# Surrogate-model predictions for materials that may not exist (not first-principles results)

Within ML-r2SCAN+rVV10 with HSE06 band edges, a film of TiN(001) on LiCl(110) is found to have an electron barrier of 2.65 eV.

Rh(001) on SiC(110) (zinc blende structure) was studied in ML-r2SCAN+rVV10 with HSE06 band edges, where its electron barrier equals 0.93 eV.

Within ML-r2SCAN+rVV10 with HSE06 band edges, Rh(111) on Li-ended LiAlO2(101) (γ-LiAlO2 structure) is found to have an electron barrier of 3.00 eV.

a film of Sn(100) on LaScO3(001) was studied in ML-r2SCAN+rVV10 with HSE06 band edges, where its electron barrier equals 2.28 eV.

Within ML-r2SCAN+rVV10 with HSE06 band edges, a film of Cu3Au(111) on Ca-ended CaZrO3(010) is found to have an electron barrier of 2.28 eV.

a film of Al3Sc(111) on polar orthorhombic hafnia-type ZrO2(110) was studied in ML-r2SCAN+rVV10 with HSE06 band edges, where its electron barrier equals 1.42 eV.

Within ML-r2SCAN+rVV10 with HSE06 band edges, a film of Cu(111) on BeO(10−10) is found to have an electron barrier of 5.34 eV.

a film of TiN(001) on Y2Si2O7(111) was studied in ML-r2SCAN+rVV10 with HSE06 band edges, where its electron barrier equals 1.56 eV.

a film of Pt3Sn(111) on La2SiO5(100) was studied in ML-r2SCAN+rVV10 with HSE06 band edges, where its electron barrier equals 3.40 eV.

a film of Zn(0001) on BaO-ended BaTiO3(001) was studied in ML-r2SCAN+rVV10 with HSE06 band edges, where its electron barrier equals 1.05 eV.

a film of W(110) on Sr-ended SrSnO3(010) was studied in ML-r2SCAN+rVV10 with HSE06 band edges, where its electron barrier equals -0.17 eV.

Within ML-r2SCAN+rVV10 with HSE06 band edges, V(110) on Zr-ended CaZrO3(010) (orthorhombic perovskite structure) is found to have an electron barrier of 1.49 eV.